{"formula": "a-HfSiZrON (21.8 at.% Hf, 10.9 at.% Si, 3.6 at.% Zr, 45.9 at.% O and 17.8 at.% N)", "xc": "ML-r²SCAN+rVV10", "remark": "a learned potential made the glass", "formation energy [eV/atom]": -2.89}
{"formula": "amorphous zinc indium magnesium yttrium oxide (Zn0.63In0.16Mg0.15Y0.06O1.11)", "xc": "ML-r²SCAN+rVV10", "remark": "a learned potential made the glass", "formation energy [eV/atom]": -1.91}